Estimated by a model fitted to DFT

I4/mmm Sr2ZnN2(110) on I41/a CaWO4(101) by ML-r2SCAN+rVV10 → work per unit area to separate the interface into two free surfaces 1.23 J/m²
P-6m2 LiPd (10-11) grown on C2/m Nb6C5 (11-1) by ML-r2SCAN+rVV10 → work per unit area to separate the interface into two free surfaces 2.61 J/m²
Pnma NiSi(111) on Pm-3m TiRu(111) by ML-r2SCAN+rVV10 → work per unit area to separate the interface into two free surfaces 4.75 J/m²
P63mc Ru7B3 (10-10) grown on C2/m TaSb2 (10-1) by ML-r2SCAN+rVV10 → work per unit area to separate the interface into two free surfaces 2.7 J/m²